Estimated by a model fitted to DFT

crystal & functional & remark & result \\
\hline
monoclinic Ga2O3(100)/tetragonal ZnGa2Te4(100) stack & ML-predicted r2SCAN+rVV10 & - & work of separation per unit area 0.2 J/m² \\
cubic ZrO2(110)/tetragonal KAgO(110) stack & ML-predicted r2SCAN+rVV10 & - & work of separation per unit area 1.3 J/m² \\
cubic NiAl(110)/cubic MgTe2(110) stack & ML-predicted r2SCAN+rVV10 & this method failed a lab check: work of separation & work of separation per unit area 1.3 J/m² \\
Cu(001) deposited on RhSi(001) (FeSi type) & ML-predicted r2SCAN+rVV10 & this method has passed no lab check, and failed one on pairs that react & interface separation energy 2.9 J/m² \\
Fm-3m Cu(110) on Pm-3m TmIn3(111) & ML-predicted r2SCAN+rVV10 & - & work of separation per unit area 2.5 J/m² \\
Pd(001) deposited on Mo-terminated MoB2(0001) (rhombohedral MoB2 type) & ML-predicted r2SCAN+rVV10 & this method has passed no lab check, and failed one on pairs that react & interface separation energy 5 J/m² \\
P63mc InN(10-10) on I4/mmm RbAgO(110) & ML-predicted r2SCAN+rVV10 & - & work of separation per unit area 0.9 J/m² \\
orthorhombic BiTi8O7(010)/orthorhombic Ru5Si3(110) stack & ML-predicted r2SCAN+rVV10 & - & work of separation per unit area 3 J/m² \\
C2/m CoGe(001) on Pm-3m MgAu(100) & ML-predicted r2SCAN+rVV10 & - & work of separation per unit area 2.7 J/m² \\
orthorhombic YSi(111)/cubic TiIr3(100) stack & ML-predicted r2SCAN+rVV10 & - & work of separation per unit area 4.3 J/m² \\
cubic HfW2(100)/cubic KBr(100) stack & ML-predicted r2SCAN+rVV10 & this method failed a lab check: work of separation & work of separation per unit area 0.7 J/m² \\
Pnma Ni3B(001) on Pmn21 WTe2(001) & ML-predicted r2SCAN+rVV10 & - & work of separation per unit area 1.4 J/m² \\